Surrogate-model predictions

With estimated HSE06, we obtain for an Al_In substitution paired with interstitial carbon in zinc-blende InP a binding energy (positive if they attract) (Fermi level at mid-gap) of 0.49 eV.

Calculations on an interstitial Co atom and S substituting for N on neighbouring sites in wurtzite AlN with surrogate HSE06 (remark: shallow levels aren't counted) yield a ε(+2/+1) − E_V of 3.77 eV.

With surrogate HSE06, we obtain for a single Fe interstitial adjacent to a single N interstitial in low quartz (SiO2) (remark: shallow levels aren't counted) a +2/+1 ionization level above the VBM of 0.48 eV.

With ML-predicted HSE06, we obtain for Sb occupying one Zn site paired with Ga on the S sublattice at nearest-neighbour distance in zinc-blende ZnS a binding energy (positive if they attract) (Ga_S(-1) + Sb_Zn(+1) → Ga_S–Sb_Zn(0)) of 1.34 eV.

With ML-HSE06, we obtain for Te migration by the interstitial mechanism in HfZrO4 (space group Pc) (ordered ferroelectric, charge 0) an activation energy for migration of 1.06 eV.

With ML-HSE06, we obtain for an extra, interstitial Mn atom beside a H atom at an interstitial site in beta-Si3N4 (space group P63/m) (remark: shallow levels aren't counted) a E_C − ε(+2/+1) of 4.07 eV.

Calculations on Nb substituting for Hf paired with an extra, interstitial Hf atom in monoclinic HfO2 with ML-estimated HSE06 yield an energy lowering upon pairing, Nb_Hf(-1) + Hf_i(+1) → Nb_Hf–Hf_i(0) of 1.34 eV.

With surrogate r2SCAN, we obtain for the +2 state of interstitially diffusing Ag in zinc-blende ZnTe an activation energy for migration of 0.43 eV.